Machine-learning estimates, not calculations

{"compound": "rhombohedral SrNiF6(10-10) covered by cubic TiC(100)", "method": "ML-r2SCAN+rVV10", "remark": "this method failed a lab check: work of separation", "work of separation [J/m²]": 1.64}
{"compound": "cubic Rb2S(111) covered by hexagonal Mg(0001)", "method": "ML-r2SCAN+rVV10", "remark": "this method failed a lab check: work of separation", "work of separation [J/m²]": 0.22}
{"compound": "monoclinic YTaO4(001) covered by tetragonal RbAgO(110)", "method": "ML-r2SCAN+rVV10", "work of separation [J/m²]": 0.52}
{"compound": "Mo(110)/PtCoO2(01−12) interface", "method": "ML-r2SCAN+rVV10", "remark": "this method has passed no lab check, and failed one on pairs that react", "work of separation [J/m²]": 3.93}
{"compound": "Pbam Ru5Si3(110) on Pm-3m ZrRu(110)", "method": "ML-r2SCAN+rVV10", "work of separation [J/m²]": 4.34}
{"compound": "I4mm Pb2ZrTiO6(110) [perovskite (100)] on I4/mcm RbN3(112)", "method": "ML-r2SCAN+rVV10", "work of separation [J/m²]": 0.81}
{"compound": "rhombohedral RbLuO2(0001) covered by cubic Na2O(111)", "method": "ML-r2SCAN+rVV10", "work of separation [J/m²]": 0.45}
{"compound": "rhombohedral B6As(10-11) covered by hexagonal ScB2(10-11)", "method": "ML-r2SCAN+rVV10", "remark": "this method failed a lab check: work of separation", "work of separation [J/m²]": 2.33}
{"compound": "cubic PtAs2(110) covered by rhombohedral PtCoO2(01-12)", "method": "ML-r2SCAN+rVV10", "remark": "this method failed a lab check: work of separation", "work of separation [J/m²]": 1.62}
{"compound": "orthorhombic AlGaN2(100) [wurtzite (11-20)] covered by hexagonal Zr(0001)", "method": "ML-r2SCAN+rVV10", "remark": "this method failed a lab check: work of separation", "work of separation [J/m²]": 3.27}
{"compound": "orthorhombic SrCO3(001) covered by tetragonal CuAl2(101)", "method": "ML-r2SCAN+rVV10", "remark": "this method failed a lab check: work of separation", "work of separation [J/m²]": 0.42}
{"compound": "Pm-3m VIr3(111) on P-3m1 Ti2O(0001)", "method": "ML-r2SCAN+rVV10", "work of separation [J/m²]": 6.16}
{"compound": "tetragonal MgGeAs2(100) covered by orthorhombic CoGe2(110)", "method": "ML-r2SCAN+rVV10", "remark": "this method failed a lab check: work of separation", "work of separation [J/m²]": 1.96}
{"compound": "Pnma Co2Si(101) on C2/m In2Si2O7(010)", "method": "ML-r2SCAN+rVV10", "remark": "this method failed a lab check: work of separation", "work of separation [J/m²]": 2.68}
{"compound": "hexagonal Mg(10-10) covered by hexagonal MnSb(10-11)", "method": "ML-r2SCAN+rVV10", "work of separation [J/m²]": 1.7}
{"compound": "tetragonal TiAl3(112) covered by orthorhombic Y4C5(010)", "method": "ML-r2SCAN+rVV10", "work of separation [J/m²]": 2.4}
{"compound": "I23 Bi12GeO20(110) on Pnma GdScO3(001)", "method": "ML-r2SCAN+rVV10", "work of separation [J/m²]": 1.13}
{"compound": "cubic LiF(100) covered by cubic HoS(100)", "method": "ML-r2SCAN+rVV10", "remark": "this method failed a lab check: work of separation", "work of separation [J/m²]": 0.64}
{"compound": "rhombohedral LaAlO3(10-14) covered by trigonal Ta2C(0001)", "method": "ML-r2SCAN+rVV10", "remark": "this method failed a lab check: work of separation", "work of separation [J/m²]": 1.97}
{"compound": "P63/mmc Ti(0001) on P-3c1 Mg4Ta2O9(0001)", "method": "ML-r2SCAN+rVV10", "remark": "this method failed a lab check: work of separation", "work of separation [J/m²]": 2.26}
{"compound": "trigonal Sm2O2Se(01-11) covered by rhombohedral KLuS2(10-11)", "method": "ML-r2SCAN+rVV10", "work of separation [J/m²]": 0.66}
{"compound": "R3c BaB2O4(11-20) on Fm-3m SrF2(111)", "method": "ML-r2SCAN+rVV10", "work of separation [J/m²]": 0.6}
{"compound": "cubic V3Ge(100) covered by tetragonal W5Si3(100)", "method": "ML-r2SCAN+rVV10", "work of separation [J/m²]": 3.71}
{"compound": "tetragonal LaCuOSe(101) covered by orthorhombic NdBO3(100)", "method": "ML-r2SCAN+rVV10", "work of separation [J/m²]": 0.84}
{"compound": "tetragonal Ba2Nb5O9(001) covered by hexagonal PtSn(10-10)", "method": "ML-r2SCAN+rVV10", "work of separation [J/m²]": 1.3}
{"compound": "cubic ZrB12(110) covered by rhombohedral Ti5Al2C3(0001)", "method": "ML-r2SCAN+rVV10", "work of separation [J/m²]": 5.53}
{"compound": "R-3m Ti5Al2C3(0001) on P63/mmc Ti2AlC(0001)", "method": "ML-r2SCAN+rVV10", "work of separation [J/m²]": 4.64}
{"compound": "cubic Fe(110) covered by trigonal Ag2F(10-10)", "method": "ML-r2SCAN+rVV10", "work of separation [J/m²]": 2.13}
{"compound": "hexagonal ZnO(11-20) covered by orthorhombic Sr2Sn(100)", "method": "ML-r2SCAN+rVV10", "work of separation [J/m²]": 1.51}
{"compound": "R-3m Y2C(0001) on I41/amd TiO2(101)", "method": "ML-r2SCAN+rVV10", "remark": "this method failed a lab check: work of separation", "work of separation [J/m²]": 2.68}
{"compound": "cubic BN(110) covered by trigonal Ni2In3(01-11)", "method": "ML-r2SCAN+rVV10", "remark": "this method failed a lab check: work of separation", "work of separation [J/m²]": 0.72}
{"compound": "P63/mmc Os(0001) on I41/amd BaCu2O2(001)", "method": "ML-r2SCAN+rVV10", "remark": "this method failed a lab check: work of separation", "work of separation [J/m²]": 1.55}